A fitted model's guesses for materials that may not exist (not first-principles results).

With ML-r2SCAN+rVV10, we obtain for the PdBi2–α-In2Se3 monolayer (octahedral In down) interface a Wad (unrelaxed) of 0.49 J m⁻².

With ML-DFT (r2SCAN), we obtain for amorphous Mo54In27Zn19 oxide (remark: a learned potential made the glass) a static relative permittivity εr of 13.7.

With ML-r2SCAN+rVV10, we obtain for I4/mcm Zr2Si(001) on I-42d CuGaS2(110) (remark: this method failed a lab check) an interface separation energy of 2.74 J m⁻².

Calculations on the HfSiS–GaSe monolayer interface with ML-r2SCAN+rVV10 yield a Wad (unrelaxed) of 0.27 J m⁻².

Calculations on the K0.5Na0.5TaO3/Sr0.5Pb0.5Hf0.5Ti0.5O3 heterojunction grown on Sr0.5Ca0.5SnO3(001) with an ML model of a dielectric-dependent hybrid + SOC (remark: this method failed a lab check) yield a valence band discontinuity ΔEv (positive if higher in K0.5Na0.5TaO3) of -1.07 eV.

With ML-DFT (r2SCAN), we obtain for MgNiN2H4F2 [P2_1, No. 4] an electronic contribution to the dielectric constant from r2SCAN of 2.81.

With ML-r2SCAN with HSE06 band edges, we obtain for a LaRh2/InAlAs2 (001) Schottky junction (remark: this method failed a lab check) an n-type Schottky barrier of 0.26 eV.

Calculations on Ru12Pb11Li13(10-1) [P1, No. 1] with ML-DFT-PBEsol yield an E_surf of 0.74 J m⁻².

Calculations on a-Ti0.78Nb0.13Ta0.09O2.11 with ML-DFT (r2SCAN) (remark: a learned potential made the glass) yield a static relative permittivity εr of 29.9.

With ML-r2SCAN+rVV10 with HSE06 band edges, we obtain for a film of ScN (100) on NaScO2 (10-14) a valence band discontinuity ΔEv (positive if higher in ScN) of 2.54 eV.

Calculations on a Cs-site vacancy (V_Cs) in TiCs2OF4 [Cmcm, No. 63] with ML-hybrid DFT (HSE06) (remark: further charges may be stable) yield a donor level (+/0) above Ev of 0.74 eV.

Calculations on Mg4Sb2O9 [R-3m, No. 166] with ML-r2SCAN+U (remark: without LO-TO splitting) yield a highest Γ-point phonon frequency of 749 cm-1.

Calculations on AlSi on amorphous ZrO2 with ML-DFT (r2SCAN) (remark: a learned potential made the glass; this method failed a lab check) yield an effective gate work function φm,eff of 3.66 eV.

With ML-DFT (r2SCAN), we obtain for the (010) surface of Y15CoS16(S2)8 [Cm] an E_surf of 0.74 J m⁻².

Calculations on Zn2NiF6 [P-31m] with ML-DFT (r2SCAN) yield an electron effective mass m* of 1.79 m_e.

With ML-r2SCAN with HSE06 band edges, we obtain for Mg on Gd's site in Gd3BiO6 [Ia-3] (remark: further charges may be stable) an acceptor level (0/−) above Ev of 0.64 eV.